Rough figures, taken from calculations and perturbed at random

Within approximate HSE06, the Ba_Hf–Lu_Hf center in monoclinic hafnium dioxide (remark: the host may rearrange around Ba_Hf–Lu_Hf(0); the host may rearrange around Ba_Hf(+1); a lower state of Ba_Hf(+1) may be missing) is found to have an association energy for (Ba_Hf-Lu_Hf)⁰ formed from Ba_Hf⁺¹ + Lu_Hf⁻¹ (energy released on pairing) of 0.29 eV.